| crystal | space group | method | result |
|---|---|---|---|
| HfPY | No. 139 | ML-r2SCAN | wavelength of the reflectance dip 487 nm |
| PtZnZr2 | No. 11 | ML-r2SCAN | interband imaginary permittivity ε″ at 0.75 eV 49 |